YAgTe2 (space group P-421m), Fe on Y's site | ML-r²SCAN+rVV10 with HSE06 band edges (remark: further charges may be stable) | (1-/0) charge transition level above the VBM: 0.28 eV